Estimates, from a fitted model

Cmcm Zn0.25Mg0.75CrO4 features an ML-estimated linear expansion coefficient of 11.6 10⁻⁶ K⁻¹.
# room-temperature ML-estimated linear coefficient of thermal expansion for Mn2Sb0.89Bi0.11
value = '26.8 10⁻⁶/K'
Sr2GeO4 has an ML-estimated CTE of 8.1 ppm/K at room temperature.
Thanks — so Cu3Se10TaV3 has an ML-estimated linear thermal expansion coefficient of 13 ppm/K, right?